Formula, Symmetry, Method, Result
Ca3Th9SbW3N19, P-1, ML-r²SCAN, electronic permittivity by r2SCAN 9.1
Si4Se3S4O, P1, ML-r2SCAN and r2SCAN+rVV10, electronic permittivity 4.25
Hg2SmCu2TaO8, C2, ML-HSE06, electronic permittivity 4.88
KC4O3N2H4Br, P-1, ML-r²SCAN, electronic permittivity 2.63
Zn2Cu8SiTeSe7, P4/nmm, ML-r²SCAN, electronic permittivity by r2SCAN 10.3
PbBi2MgO6, R3, ML-r²SCAN, electronic permittivity 5.75
GdZrSbO6, P4_2/m, ML-HSE06, electronic permittivity 4.01
YNaBr4, C2/m, ML-r²SCAN, electronic permittivity by r2SCAN 3.06
Pb5TiO8, Cccm, ML-r²SCAN, electronic permittivity 5.39
TmTaO4, Cm, ML-HSE06, electronic permittivity 4.15
SrGdO2(TaO3), Cm, ML-HSE06, electronic permittivity 3.63
NpTiS6, Pm, ML-r²SCAN, electronic permittivity by r2SCAN 9.2
Ra2MoO5, Pna2_1, ML-r²SCAN, electronic permittivity by r2SCAN 4.27
Am2Nb2B4RuO15, P-1, ML-HSE06, electronic permittivity 4.71
Ce3(BO3)S3, P-1, ML-r2SCAN+U and HSE06, electronic permittivity 5.13
Cs2KHfOF5, I4mm, ML-r²SCAN, electronic permittivity 2.34
KBi2VO6, Cc, ML-HSE06, electronic permittivity 4.21
CaFe3S(PS4)3, P2_1/m, ML-r2SCAN+U and HSE06, electronic permittivity 5.69
C22H34O4, P-1, ML-r²SCAN, electronic permittivity by r2SCAN 2.59
GaB26As27, I-4m2, ML-r²SCAN, electronic permittivity by r2SCAN 9.6
LaThSiO4N, P2_1/c, ML-HSE06, electronic permittivity 4.24
Li2MgO2, P-3m1, ML-r²SCAN, electronic permittivity by r2SCAN 2.86
SrP2O6, C2/c, ML-HSE06, electronic permittivity 2.40
Na2CeBiSe4, P2/m, ML-r²SCAN, electronic permittivity by r2SCAN 6.61